Machine-learning estimates, not calculations

Compound  Symmetry  Case  Method  Activation energy for migration [eV]
HfO2  Pca21  Cr interstitial in the +2 charge state, polar orthorhombic  surrogate HSE06  2.82